Machine-learning estimates, not calculations

Q: What does ML-predicted r²SCAN+rVV10 give for an orthorhombic scandium(III) selenide (001)/tetragonal AlInP2(112) [zincblende (110)] stack?
A: The work of separation is 1.17 J/m².

Q: What does ML-predicted r²SCAN+rVV10 give for a cubic vanadium nitride (100)/cubic cesium fluoride (100) stack (remark: this method failed a lab check: work of separation)?
A: The work of separation is 0.62 J/m².